Estimates only: a machine-learned model predicted what each named method would give, and no value below is a calculation or measurement. Some random noise has been added.

The ML-HSE06 prediction for the defect-pair binding energy of tetragonal SrTiO3 containing Sc occupying one Sr site and Co at an interstitial site as nearest neighbours (remark: all defects neutral) is 1.4 eV.
For the Pd_i defect attached to a single N2V defect in Ge, we find the ML-HSE06 sequential binding energy (energy with which the preformed neutral cluster holds one further neutral interstitial) to be 2.8 eV.
If ML-HSE06 is used for the SnC2V complex in Si (remark: all defects neutral), the resulting total vacancy-dopant binding energy is about 2.1 eV.
The table lists the ML-HSE06 neutral complex binding energy for a complex of substitutional P on the S site and N on the S sublattice at nearest-neighbour separation in ZnS as 0.9 eV.
Note on Pd at an interstitial site held at a vacant site bordered by four Sb in substitutional positions in germanium (remark: all defects neutral): interstitial-to-cluster binding energy with ML-HSE06 is 1.3 eV.
For Al at an interstitial site with the Cu-on-Zn substitution as its nearest neighbour in ZnO (remark: all defects neutral), the ML-HSE06 pair binding energy is 3.9 eV.
For Zn(0001)/V-ended V3Si(111) (A15 structure) with 0.36 ML of Ti between film and substrate (remark: this method has passed no lab check, and failed one on pairs that react), the ML-r2SCAN+rVV10 relaxed work of adhesion is about 3.12 J/m2.
For the interface between Sn(100) and Mo-ended cubic perovskite-type SrMoO3(001) containing an amount of O equivalent to 0.40 ML (remark: not checked against measurements), the ML-r2SCAN work of separation after relaxation is about 0.2 J/m².
Within the ML-r2SCAN approximation, the segregation energy (minimum dopant energy over interface sites minus its energy within the semiconductor) for Sb on the Si sublattice at the interface of Er on Si(001) (remark: an idealized interface) takes the value -2.0 eV.
Density functional theory with ML-r2SCAN+rVV10 puts the work of adhesion (energy per area to part the interface into relaxed surfaces, leaving the impurity where the energy is lower) for Cu(111) on Ta3N5(011) (pseudobrookite structure) with a sheet density of 6.2e14 O atoms per cm² where the two meet (remark: this method failed its lab check) at 1.7 J/m2.
The short answer is that the ML-HSE06 sequential binding energy (energy with which the preformed neutral cluster holds one further neutral interstitial) for Cl at an interstitial site added to a monovacancy with four Zn substituted in its first shell in Ge is about 5.3 eV.
For the Sn(100)/α-MoB-type MoB(110) interface with 1.1e15 atoms/cm² of O (remark: not checked against measurements), we find the ML-r2SCAN film-substrate work of separation (including relaxation, with the impurity remaining on the surface where it is more stable) to be 0.62 J/m².
As for SiGe (F-43m) with one Ag atom in an interstitial position sitting right next to interstitial Ag, the association energy (energy released on pairing, with all species neutral) with ML-HSE06 comes out at 0.38 eV.
Result for an interstitial Mn atom paired with the Br_O substitutional defect at nearest-neighbour distance in GeO2 (P3121) (remark: all defects neutral), ML-HSE06 level, pair binding energy: -0.1 eV.
The ML-r2SCAN functional places the interface segregation energy (referenced to the dopant inside the semiconductor, negative if the best interface site attracts it) for the Ni_i defect at the buried interface of amorphous Zr0.9Y0.1O1.95-covered Si(001) (remark: an idealized interface; a learned potential made the glass) at -0.12 eV.
